{"compound": "MgO6Ra2U", "space_group": "Fm-3m, cubic", "method": "ML-HSE06", "electronic contribution to the dielectric constant": 3.96}